compound, symmetry, functional, predicted lowest direct bandgap [eV]
GaNa6As3, "P-1, No. 2", ML-DFT-r2SCAN, 1.1
CeGePN, "R-3m, No. 166", ML-r2SCAN+rVV10, 0.4
PH27RuC31O10, P-1, ML-r2SCAN+rVV10, 2.2
Li3AlF6, R-3c, ML-DFT-r2SCAN, 8.7
PbThN2, R-3m, ML-r2SCAN+rVV10, 1.7
SrRuBO5, C2/c, ML-DFT-HSE06, 2.1
HgNaK2Cl6, "P21/c, No. 14", ML-DFT-r2SCAN, 0.4
Sb2SiS5, P21212, ML-r2SCAN+rVV10, 2.1
Ca3B2N4, Immm, ML-DFT-HSE06, 2.8
K3GaRh2O6, C2/m, ML-DFT-r2SCAN, 2.2
SnMn7Cs16I8Br24, "Cm, No. 8", ML-HSEsol, 3.3
C6H14N2O9, C2/c, ML-DFT-r2SCAN, 4.4
Sr3As2O8, "R-3m, No. 166", ML-DFT-HSE06, 6.2
Li2VSeO7As, "P21, No. 4", ML-r2SCAN+U, 2.5
HgHfP4S7, "P21/m, No. 11", ML-DFT-HSE06, 2.2
SnZnNa2Te2S2, "P1, No. 1", ML-r2SCAN+rVV10, 1.9
AlAuO2, "P21, No. 4", ML-DFT-r2SCAN, 1.4
C16H14O4, "P-1, No. 2", ML-DFT-HSE06, 3.4
Li3NaCs2Sb2, "Pm, No. 6", ML-DFT-HSE06, 1.3
Cs2TlGeOF5, I4mm, ML-DFT-HSE06, 5.2
Ga4As3P, "I-42m, No. 121", ML-DFT-HSE06, 1.8
N18H12O6Ge, "P-1, No. 2", ML-DFT-HSE06, 4.5
Ca3BeV4O14, P1, ML-r2SCANh, 4.3
CaAc2N2I2, "I4/mmm, No. 139", ML-DFT-HSE06, 2.0